Surrogate-model predictions

At the ML-r2SCAN level, interstitially diffusing Co in charge state +1 in LiTaO3 in R3c (rhombohedral) shows a diffusion barrier of 1.43 eV.
At the estimated r2SCAN level, interstitially diffusing La with charge +3 in Sc2O3 (bixbyite) shows an activation energy for migration of 2.37 eV.
At the ML-predicted r2SCAN level, the B_Hf-V_Hf pair in charge state -5 in HfO2 in P21/c (monoclinic) shows a migration barrier of 2.34 eV.
According to ML-estimated HSE06, Cd_int(+2) in SiO2 (α-quartz) has a hopping barrier for long-range diffusion of 0.12 eV.
At the estimated r2SCAN level, Pd migration by the interstitial mechanism in GaAs in F-43m (zinc-blende, charge 0) shows a kinetic barrier to long-range diffusion of 0.33 eV.
According to ML-r2SCAN, the 0 state of mobile interstitial Cr in BN in P63/mmc (hexagonal) has a migration barrier of 0.28 eV.
At the ML-r2SCAN level, Zr_Zn–V_Zn pair [0] in ZnS (zinc-blende) shows a migration barrier of 1.57 eV.
At the ML-r2SCAN level, beryllium migration by the vacancy mechanism in Si in Fd-3m (diamond-cubic, on Si's site, paired with a vacancy of Si, charge +2) shows a migration barrier of 1.55 eV.
According to surrogate r2SCAN, interstitial Zr, q = +4 in CaF2 in Fm-3m (fluorite-type) has an activation energy for migration of 3.07 eV.
According to ML-r2SCAN, N atom at an interstitial site in charge state 0 in CdTe (zinc-blende) has a migration barrier of 0.79 eV.
At the ML-estimated r2SCAN level, substitutional Zn on the N sublattice diffusing with a N vacancy in TaN (WC-type) shows a hopping barrier for long-range diffusion of 4.74 eV.
At the ML-r2SCAN level, interstitially diffusing Co in charge state +2 in Cu2O in Pn-3m (cuprite) shows a migration barrier of 0.57 eV.
According to estimated r2SCAN, Ta in interstitial configuration [+2] in rhombohedral LaAlO3 has an activation energy for migration of 1.76 eV.
At the ML-predicted r2SCAN level, Mg substituting Zr and migrating via a Zr vacancy in charge state -6 in tetragonal ZrO2 shows an activation energy for migration of 2.61 eV.
At the estimated r2SCAN level, Y substituting C and migrating via a C vacancy carrying total charge -1 in C (diamond-cubic) shows a migration enthalpy of 9.09 eV.
At the ML-predicted r2SCAN level, Ta migration by the interstitial mechanism in Ge in Fd-3m (diamond-cubic, charge 0) shows an activation energy for migration of 1.78 eV.
According to ML-estimated HSE06, interstitial Hf atoms in charge state +1 in GaSb in F-43m (zinc-blende) has a kinetic barrier to long-range diffusion of 1.82 eV.
According to ML-HSE06, F hopping via vacancies in InGaAs2 in P-4m2 (ordered zinc-blende, on As's site, paired with a vacancy of As, charge +3) has a hopping barrier for long-range diffusion of 2.32 eV.
At the ML-predicted r2SCAN level, interstitial Sb atoms, q = +5 in hafnon, HfSiO4 shows a migration barrier of 2.17 eV.
According to surrogate HSE06, P in interstitial configuration [+5] in AlN in P63mc (wurtzite) has a migration barrier of 3.06 eV.
At the ML-r2SCAN level, interstitially diffusing Ge in the +4 charge state in litharge-type SnO shows a diffusion barrier of 1.25 eV.
At the ML-predicted r2SCAN level, Sn migration by the vacancy mechanism in TiC in Fm-3m (rock-salt, on Ti's site, paired with a vacancy of Ti) shows a long-range migration barrier of 5.28 eV.
According to surrogate r2SCAN, S_O bound to a nearest-neighbour O vacancy [0] in garnet Y3Al5O12 has a migration barrier of 3.6 eV.
At the surrogate HSE06 level, migration of interstitial Ru in AlAs in F-43m (zinc-blende, charge +1) shows a rate-limiting migration barrier of 0.89 eV.
According to surrogate r2SCAN, the interstitial S atom, q = +2 in YOF (rhombohedral) has a migration enthalpy of 1.48 eV.
According to ML-r2SCAN, interstitial Cr carrying total charge 0 in zinc-blende BAs has a hopping barrier for long-range diffusion of 2.29 eV.
According to ML-estimated r²SCAN, vanadium interstitial migration in zinc-blende InP (q=+1) has a migration barrier of 0.99 eV.
At the ML-r2SCAN level, vacancy-assisted Na on Si sites (with V_Si) [+1] in SiC (4H) shows a migration barrier of 4.74 eV.
According to ML-estimated r2SCAN, interstitial Mn atoms with charge +1 in HfZrO4 (ordered ferroelectric) has a migration enthalpy of 2.11 eV.
At the ML-predicted r2SCAN level, Fe on interstitial sites carrying total charge +2 in TiO2 in I41/amd (anatase) shows a migration energy of 0.79 eV.
According to ML-r2SCAN, B in interstitial configuration with charge +3 in GeO2 in P42/mnm (rutile) has a migration barrier of 0.99 eV.
At the ML-predicted r2SCAN level, C substituting O and migrating via a O vacancy with charge -2 in BeO (wurtzite) shows a migration barrier of 5.17 eV.